Estimates, from a fitted model

For each compound: ML-estimated dielectric constant; ML-estimated bandgap [eV]; ML-estimated Debye temperature [K]; ML-estimated bulk modulus B [GPa]; ML-estimated heat of formation [eV/at.]
bismuth indium vanadium oxide Bi₀.₈₉In₀.₁₁VO₄: 32.8, 2.57, 316, 75, -2.0
MoP₂S₁₃Te₃: 13.0, 1.77, 191, 15.6, -0.23
AsFeO₅Sb: 10.7, 2.26, 327, 54, -1.5
Sr2LaSbO6: 17.8, 4.04, 417, 127, -3.0
Pnma Zr2MgEuO6: 21.5, 2.39, 518, 156, -3.6
yttrium magnesium tin oxide Y₂MgSnO₆: 14.5, 5.03, 522, 159, -3.2
YZnO3: 13.5, 3.93, 466, 155, -2.8
Al₃Ca₅La₃O₁₉P₂: 14.8, 6.20, 544, 131, -3.5
N₄O₁₄SZn: 4.87, 4.79, 270, 18.4, -0.57
As₄Ba₂O₁₅Sr₃: 12.6, 4.97, 361, 71, -2.5
Ba₃Hf₂Se₃Te₄: 28.1, 0.70, 187, 46.8, -1.7
Y2TiPbO7: 35.3, 2.95, 461, 169, -3.0
lead europium zirconium oxide PbEuZr₂O₆: 49.6, 2.34, 415, 142, -3.2
Pnma BrClSr: 8.5, 6.67, 213, 34.9, -2.7